# Machine-learning estimates for known or invented materials (not calculations)

We ran ML-DFT (r2SCAN) on rhombohedral N₂Sr₃ (#167) and found that its static dielectric constant is 18.7.

When tetragonal CoCr₈O₁₆Zn₃ (#115) is calculated with ML-r2SCAN+U and HSE06, the static dielectric constant is 9.4.

We ran ML-r2SCAN+U, with HSE06's ε∞ on MnCrTiO7 (P-3) and found that its static dielectric constant is 16.8.

We ran ML-r2SCAN and r2SCAN+rVV10 on CsCaI3 (Pnma) and found that its static dielectric constant is 6.9.

We ran ML-DFT (r2SCAN) on orthorhombic CaO₂Ra (#62) and found that its static dielectric constant is 18.8.

We ran ML-DFT (r2SCAN) on MgZr3O4N2 (P1) and found that its static dielectric constant is 21.3.

When trigonal Ba₆O₁₈PtTi₅ (#156) is calculated with ML-r2SCAN and HSE06, the static dielectric constant is 48.9.

When NaGe3P3 (Pmc21) is calculated with ML-DFT (r2SCAN), the static dielectric constant is 11.0.

When rhombohedral AlLaO₁₂Pd₃Zn₃ (#148) is calculated with ML-hybrid DFT (HSE06), the static dielectric constant is 17.6.

We ran ML-PBEsol+U on SrFeCo2Ir2O10 (P-1) and found that its static dielectric constant is 24.3.

We ran ML-DFT (r2SCAN) on rhombohedral GaMg₃S₆Sc (#160) and found that its static dielectric constant is 9.1.

When BaSrCrRuO6 (F-43m) is calculated with ML-DFT (r2SCAN), the static dielectric constant is 33.2.